Approximate values: calculated results with some random noise added.

According to approximate PBE0, the transition level (−/3−) above E<sub>v</sub> for the (O<sub>i</sub> + B<sub>Si</sub>) complex in β-silicon nitride (remark: the host may rearrange around B_Si–O_i(-3); B_Si–O_i can rearrange into a lower defect) equals about 3.38 eV.
System: the (Y<sub>Al</sub> + Cl<sub>O</sub>) complex in corundum (aluminium oxide); functional: approximate r2SCAN meta-GGA; lowest total energy found for defects 3.86 Å apart minus that of the nearest pair in the +1 charge state: 0.34 eV.
Method: approximate HSE06 hybrid DFT; property: association energy (energy released on pairing) for neutral defects; structure: Ga on Si's site next to N on C's site in 4H-SiC (P63mc); value: about 3.4 eV.
The approximate r2SCAN+rVV10 with HSE06 band edges prediction for the conduction band lineup (top layer measured from the bottom layer) of MoTeS on WSeTe (remark: unreliable, as it has next to no gap) is about -1.50 eV.
For reference, the approximate HSE06 hybrid DFT association energy (energy released on pairing) for neutral defects for the (N<sub>O</sub> + Ge<sub>La</sub>) complex in hexagonal lanthanum(III) oxide is 2.53 eV.
With the approximate HSE06 hybrid DFT functional, the association energy (energy released on pairing) for neutral defects for O on P's site next to Sn on In's site in zinc-blende InP (F-43m) works out to 0.8 eV.
Estimated dopant energy at the interface relative to that in bulk In<sub>0.5</sub>Ga<sub>0.5</sub>As for Ge in place of Ga or In at the interface of In0.5Ga0.5As on InP(001) (1.43×10¹⁴ per cm²) (approximate r2SCAN meta-GGA): 0.02 eV.
